Estimates, from a fitted model

# ML-estimated shear modulus μ [GPa]; ML-estimated coefficient of linear thermal expansion [ppm/°C]; ML-estimated θ_D [K]; ML-estimated Young's modulus [gigapascals]; ML-estimated mean atomic volume [Å³]
Y$_{3}$Li$_{2}$Ge$_{2}$HSe$_{9}$ 22 13.8 234 55 22.8
Pt$_{2}$La$_{3}$ClO$_{8}$ 45 11.6 309 118 14.85
Fe3Pb10Br3O13 18 15.9 179 47.6 19.30
Zn$_{3}$Sb$_{1.4925}$Al$_{0.4975}$Te$_{0.007}$S$_{0.003}$ (P-3m1) 20 17.3 206 54 22.1
Zn$_{0.98}$Mg$_{0.006}$Ni$_{0.004}$Sr$_{0.01}$CO$_{3}$ 53 12.4 541 138 9.48
SrCo1.92Ni0.08P2 49 12.4 344 123 16.64
Er2CoOF3 50 12.7 325 130 14.03
Na$_{0.3}$Dy$_{0.7}$ 12 22.0 156 28.4 34.6
Nd$_{0.8}$Kr$_{0.2}$ 17 18.1 162 43.9 32.3
Ti$_{3}$Si$_{0.56}$Ge$_{0.44}$C$_{2}$ (P6$_{3}$/mmc) 130 9.3 737 320 12.10
Sr$_{6}$BV$_{5}$O$_{20}$ 35 10.7 405 88 14.27
V2Si2Se 73 11.5 461 182 14.82
Ni$_{3}$Ga$_{2}$Ca 60 13.5 400 154 15.27
AlTi$_{6}$PC$_{4}$ 140 9.6 748 323 12.02
Zn$_{0.982}$Ir$_{0.018}$O$_{2}$H$_{2}$ (P-3m1) 17 11.8 345 45.3 10.11
yttrium zirconate 90 9.1 582 233 13.08